Machine-learning estimates for materials that may not exist (not simulated directly):

Calculations on a (1 0 0) slab of ZnSi2NiSn2 [Fm-3m] with ML-r2SCAN yield a WF of 4.43 eV.
With ML-r2SCAN, we obtain for NbZn4Al2 [I4/mmm] a formation energy of -0.13 eV atom⁻¹.
With ML-r2SCAN, we obtain for Ca4La2Ni2PdC8 [F-43m] a shear modulus G of 43.2 GPa.
With ML-r2SCAN+U, we obtain for Fr2KCeF6 [Fm-3m] a hole eff. mass of 48 mₑ.
With ML-r2SCAN, we obtain for a dilute P solute in Pd [Fm-3m] an enthalpy of solution from the pure element of -0.94 eV.
With ML-r2SCAN, we obtain for a neutral Ba vacancy in LaBa12 [I4/mmm] (Ba-rich) an E_f of 0.79 eV.
With ML-r2SCAN with HSE06's shift, we obtain for Si0.69La0.15Al0.14Ti0.02O1.855 glass (remark: a learned potential made the glass; this method failed a lab check) a predicted optical band gap (Tauc) of 5.76 eV.
Calculations on Al53B12C30H5 glass (mass density 2.497 g cm⁻³) with ML-r2SCAN (remark: a learned potential made the glass) yield a zero-frequency dielectric constant of 14.6.
Calculations on a (3 0 -1) slab of Fe5Te2 [C2/c] with ML-r2SCAN yield a surface energy of 0.48 J/m².
With ML-r2SCAN+rVV10, we obtain for the platinum(110)–monolayer antimonene interface an unrelaxed interfacial cleavage energy of 3.27 J/m².
With ML-HSE06, we obtain for Ca2YTaN4 [P2/m] a predicted bandgap of 0.94 eV.
With ML-r2SCAN+U+rVV10, we obtain for Rb4MnSb2Br12 [R-3m] an effective mass of electrons of 0.50 mₑ.
With ML-HSE06, we obtain for FrPuS2 [Pmn21] a predicted bandgap of 2.03 eV.
Calculations on a (1 3 0) slab of AlZn3Os2 [I4/m] with ML-r2SCAN yield a WF of 4.54 eV.
Calculations on monolayer molybdenum diselenide with an a-Ti0.8Ta0.2O2.1 overlayer with ML-r2SCAN with hybrid band edges (remark: a learned potential made the glass; this method failed a lab check) yield a CBO (insulator − the semiconductor) of 0.13 eV.
Calculations on TiMnIrSn [F-43m] with ML-r2SCAN yield a ρ(300 K) of 74 μΩ-cm.
With ML-r2SCAN, we obtain for an amorphous SiO2/HfO2 stack with an oxide layer whose cations are 50% europium and 50% sodium at a combined areal density of 10.9×10¹⁴ cm⁻² (remark: a learned potential made the glass; this method failed a lab check; the HfO2 is largely crystalline) a threshold voltage shift of -1.084 V.
Calculations on InAlP (In fraction 0.25)/InAlAs (In fraction 0.4375), strained to InP (001) with ML-HSE06 + spin-orbit coupling (remark: this method failed a lab check) yield a CBO (second layer − the first layer) of 0.16 eV.
Calculations on a (0 0 1) slab of Tb3Au3Zn8 [Immm] with ML-r2SCAN yield a surface energy of 1.25 J/m².
With ML-r2SCAN+rVV10, we obtain for B15H16BrNO4 [P2_1] a predicted bandgap of 3.84 eV.
Calculations on Fe(110) on NaF(001) (rock salt structure) with ML-r2SCAN+rVV10 (remark: this method failed a lab check) yield an ideal work of separation (W_sep) of 0.43 J/m².
With ML-r2SCAN with HSE06 band edges, we obtain for the pentatantalum trisilicide/H-terminated diamond(110) contact (remark: this method failed a lab check) a Schottky barrier height for electrons of 4.91 eV.
With ML-r2SCAN+rVV10, we obtain for C12H13P3O3 [P-1] a hole eff. mass of 7.9 mₑ.
Calculations on Y0.68Sr0.24Hf0.08O1.42 glass with ML-r2SCAN (remark: a learned potential made the glass) yield a zero-frequency dielectric constant of 17.1.
With ML-r2SCAN with HSE06 band edges, we obtain for the iridium monosilicide/gallium nitride (000-1) contact (remark: this method failed a lab check) a Schottky barrier height for electrons of 0.58 eV.
With ML-r2SCAN, we obtain for a (1 1 0) slab of LiY4Zr2N5 [I-43m] a WF of 2.70 eV.
With ML-r2SCAN, we obtain for Sc2AgGe2Zn [Fmmm] a predicted bandgap of 0.00 eV.
Calculations on the titanium nitride (100)–monolayer germanium monosulfide interface with ML-r2SCAN+rVV10 yield an unrelaxed interfacial cleavage energy of 0.81 J/m².
Calculations on Hf0.73Ga0.15Sn0.12O1.925 glass with ML-r2SCAN (remark: a learned potential made the glass) yield a zero-frequency dielectric constant of 17.3.
Calculations on Pm-3m SrTl(100) on I4/mmm Ba2SnO4(001), fit 2 with ML-r2SCAN+rVV10 with HSE06 band edges (remark: this method failed a lab check) yield a Schottky barrier height for electrons of 1.20 eV.
Calculations on lithium(100) on top of NbPd3(112), lattice match 3 with ML-r2SCAN+rVV10 (remark: this method failed a lab check) yield a separation work of 2.28 J/m².
Calculations on β-(Al0.375Ga0.625)2O3/β-(In0.125Ga0.875)2O3, strained to β-Al0.25Ga1.75O3 (010) with an ML model of a dielectric-dependent hybrid + spin-orbit coupling (remark: this method failed a lab check) yield a VBO (first layer − the second layer) of 0.04 eV.